Output of a DFT surrogate for real and hypothetical materials (not simulated directly)

When orthorhombic Ti₃LiNaO₇ (space group Fmmm) is calculated with ML-r2SCAN shifted to the HSE06 gap, the theoretical maximum power conversion efficiency of a 0.5 μm thick solar cell from direct absorption is 0.0 %.
When triclinic Cu₄MnBa₂Se₆ (space group P1̄) is calculated with ML-r2SCAN+rVV10, the vibrational free energy F_vib at T = 1000 K is -483 meV atom⁻¹.
When monoclinic Ru₂Gd₅ (space group C2/c) is calculated with ML-r2SCAN, the elastic tensor component C12 is 44 GPa.
When monoclinic CeGaKBr₆ (space group Cc) is calculated with ML-r2SCAN+rVV10, the V/N is 36.9 Å3/atom.
When triclinic AlAcBaS₄ (space group P1̄) is calculated with ML-r2SCAN shifted to the HSE06 gap, the long-wavelength refractive index is 2.21.
When rhombohedral ordered Ba₁.₅Ca₁.₅Bi₄O₉ (space group R32) is calculated with ML-r2SCAN, the longitudinal piezoelectric d constant maximised over direction is 6.9 pC/N.
We ran ML-r2SCAN on tetragonal Zr₈Gd₃C₂N₄O₆ (space group P4/mbm) and found that its cohesive energy Ec is 7.12 eV/atom.
We ran ML-r2SCAN on monoclinic AgMoVTa (space group Pc) and found that its log-log slope of magnetic moment versus volume is 7.11.